| Formula | Theory | Remark | Hole barrier from the first layer into the second [eV] |
|---|---|---|---|
| GaN/AlGaAs (Al content 93.75%) interface on GaN(0001) | ML-HSE06 with spin–orbit coupling | this method failed a lab check | -0.48 |
| In0.1875Al0.125Ga0.6875As/ZnSeTe (Te content 93.75%) interface on InAs(110) | ML-HSE06 with spin–orbit coupling | this method failed a lab check | 0.29 |
| ZnSe0.4375Te0.5625/In0.5625Al0.4375As0.6875Sb0.3125 on In0.875Al0.125As(001) | ML-HSE06 with spin–orbit coupling | this method failed a lab check | -0.38 |
| Al0.5Ga0.5As0.0625Sb0.9375/AlAsSb (Sb content 93.75%) interface on InAs(001) | ML-HSE06 with spin–orbit coupling | this method failed a lab check | 0.23 |